Properties predicted by machine learning for materials that may not exist (not calculations)

Crystal	Symmetry	Theory	Result
orthorhombic SrAl2Ni2PPt6	Amm2, No. 38	ML-r2SCAN	cohesive energy 5.39 eV/atom
monoclinic MnNi9Be2	Cm, No. 8	ML-r2SCAN	reflectance (633 nm) 64.4 %
SrGe4N6	R-3m	ML-r2SCAN	electron mass (along c) 0.275 m_e
monoclinic NiGa3	P2_1/m, No. 11	ML-r2SCAN	rms Fermi velocity 8.1 ×10⁵ m/s